Estimated by a model fitted to DFT

surrogate r2SCAN+rVV10 gives Os(0001) on NiSi(011) (MnP structure) (remark: this method has passed no lab check, and failed one on pairs that react) an interfacial cleavage energy of 4.29 J/m2. surrogate r2SCAN+rVV10 gives KErS2(0001) (R-3m) covered by CdS(10-10) (P6_3mc) a work of separation (WoS) of 0.43 J/m2. surrogate r2SCAN+rVV10 gives RuB2(100) (Pmmn) covered by Cr3Si(110) (Pm-3n) a work of separation (WoS) of 5.26 J/m2. surrogate r2SCAN+rVV10 gives Rb2PbCl6(111) (Fm-3m) covered by W2C(101) (Pbcn) (remark: this method failed a lab check: work of separation) a work of separation (WoS) of 2.59 J/m2. surrogate r2SCAN+rVV10 predicts that Fm-3m Co2FeAl(111) on Pm-3m TbHg(100) has a work of separation (WoS) of 3.76 J/m2. surrogate r2SCAN+rVV10 predicts that MgI2(01-11) (P-3m1) covered by VNi3(112) (I4/mmm) (remark: this method failed a lab check: work of separation) has a work of separation (WoS) of 1.02 J/m2. surrogate r2SCAN+rVV10 predicts that Pm-3m TiRu(110) on R-3c Ni3C(01-12) has a work of separation (WoS) of 4.56 J/m2. surrogate r2SCAN+rVV10 gives YZn(100) (Pm-3m) covered by Sr(0001) (P6_3/mmc) a work of separation (WoS) of 1.69 J/m2. surrogate r2SCAN+rVV10 predicts that RuP2(101) (Pnnm) covered by Pt2Si(100) (I4/mmm) (remark: this method failed a lab check: work of separation) has a work of separation (WoS) of 2.58 J/m2. surrogate r2SCAN+rVV10 predicts that Ra(110) (Im-3m) covered by HoTe(100) (Fm-3m) has a work of separation (WoS) of 0.84 J/m2. surrogate r2SCAN+rVV10 predicts that BN(110) (F-43m) covered by CsBr(110) (Pm-3m) has a work of separation (WoS) of 0.28 J/m2. surrogate r2SCAN+rVV10 predicts that PtSe2(0001) (P-3m1) covered by Ta2B(211) (I4/mcm) has a work of separation (WoS) of 1.91 J/m2. surrogate r2SCAN+rVV10 predicts that I4/mcm CuAl2(110) on P21/c HfO2(10-1) (remark: this method failed a lab check: work of separation) has a work of separation (WoS) of 1.3 J/m2. surrogate r2SCAN+rVV10 predicts that BN(110) (F-43m) covered by NiS(11-20) (R3m) (remark: this method failed a lab check: work of separation) has a work of separation (WoS) of 0.39 J/m2. surrogate r2SCAN+rVV10 predicts that ZrSe2(0001) (P-3m1) covered by TmIn3(100) (Pm-3m) (remark: this method failed a lab check: work of separation) has a work of separation (WoS) of 1.13 J/m2. surrogate r2SCAN+rVV10 gives Bi2Ru2O7(100) (Fd-3m) covered by Nb3Al2C(100) (P4_132) a work of separation (WoS) of 4.81 J/m2. surrogate r2SCAN+rVV10 gives Fm-3m NbC(100) on P63mc AlN(10-10) (remark: this method failed a lab check: work of separation) a work of separation (WoS) of 1.66 J/m2. surrogate r2SCAN+rVV10 gives In(101) (I4/mmm) covered by TmTl(100) (Pm-3m) a work of separation (WoS) of 2.09 J/m2. surrogate r2SCAN+rVV10 predicts that I4/mmm Gd2BiO2(101) on Fm-3m TaC(100) has a work of separation (WoS) of 1.4 J/m2. surrogate r2SCAN+rVV10 gives the SrMoO4(112) (scheelite structure)/Ta(110) interface (remark: this method failed a lab check: a work of adhesion's change between two substrates) an interfacial cleavage energy of 1.9 J/m2. surrogate r2SCAN+rVV10 gives Pd(001) on Ta-ended Ta2B(001) (CuAl2 structure) (remark: this method has passed no lab check, and failed one on pairs that react) an interfacial cleavage energy of 5.52 J/m2. surrogate r2SCAN+rVV10 predicts that In(110) (I4/mmm) covered by YB6(110) (Pm-3m) has a work of separation (WoS) of 1.5 J/m2. surrogate r2SCAN+rVV10 gives InOF(100) (Fddd) covered by Ti6O(0001) (P-31c) (remark: this method failed a lab check: work of separation) a work of separation (WoS) of 4.29 J/m2. surrogate r2SCAN+rVV10 gives Li(100) (Im-3m) covered by Ir(100) (Fm-3m) a work of separation (WoS) of 3.89 J/m2. surrogate r2SCAN+rVV10 predicts that ScRh3(100) (Pm-3m) covered by Hf5Te4(110) (I4/m) has a work of separation (WoS) of 2.83 J/m2. surrogate r2SCAN+rVV10 predicts that LiZnP(110) (F-43m) covered by Be(0001) (P6_3/mmc) (remark: this method failed a lab check: work of separation) has a work of separation (WoS) of 1.36 J/m2. surrogate r2SCAN+rVV10 predicts that TiC(100) (Fm-3m) covered by LaNi2(111) (Fd-3m) has a work of separation (WoS) of 2.23 J/m2. surrogate r2SCAN+rVV10 predicts that LiI(110) (Fm-3m) covered by Pt(110) (Fm-3m) (remark: this method failed a lab check: work of separation) has a work of separation (WoS) of 1.17 J/m2. surrogate r2SCAN+rVV10 gives MgMoN2(10-10) (P6_3/mmc) covered by LaYO3(110) (Pnma) a work of separation (WoS) of 1.93 J/m2. surrogate r2SCAN+rVV10 predicts that BaGeF6(11-20) (R-3m) covered by MgCl2(0001) (P-3m1) has a work of separation (WoS) of 0.17 J/m2. surrogate r2SCAN+rVV10 gives Pm-3m AuZn(100) on P4/mmm SrNb4O6(001) a work of separation (WoS) of 1.37 J/m2. surrogate r2SCAN+rVV10 predicts that TmMg(100) (Pm-3m) covered by ThN(100) (Fm-3m) has a work of separation (WoS) of 2.72 J/m2.